ML estimates (not first-principles results)

[ML-HSE06] LiCuO2 in C2/m: high-frequency dielectric constant = 5.2
[ML-r2SCAN] crystalline Nb3Re/a-HfO2, interfacial oxygen 2 nm⁻² (remark: a learned potential made the glass; this method failed a lab check): effective work function of the metal on the dielectric = 3.9 eV